In0.4375Al0.5625As0.875Sb0.125/In0.6875Al0.3125As on In0.125Al0.875Sb(001) was studied in ML-HSE06 with spin–orbit coupling, where its estimated band gap of In0.4375Al0.5625As0.875Sb0.125 equals 0.6 eV.
rhombohedral CaMgSc4O8 (space group R3m, #160) was studied in ML-r2SCAN+U, where its elastic modulus equals 161 GPa.
Within ML-r2SCAN, TaTc2Ir (space group Cmcm) is found to have an elastic modulus of 370 GPa.
Within ML-r2SCAN, tetragonal Y4CoAl (space group P42/nmc, #137) is found to have an ε″ (interband, 1 eV) of 36.
tetragonal CaMnFeSi2 (space group I-4m2, #119) was studied in ML-r2SCAN, where its ωp,max equals 2.4 eV.
rhombohedral Ca4Mg8C3N12 (space group R3, #146) was studied in ML-r2SCAN, where its ionic dielectric constant equals 8.
orthorhombic Rb2Se3Br (space group Pbcn, #60) was studied in ML-r2SCAN, where its estimated minimum direct band gap with spin-orbit coupling equals 1.3 eV.
Within ML-r2SCAN, monoclinic LiLu4TcH4 (space group P2/m, #10) is found to have a reflectance trough wavelength of 557 nm.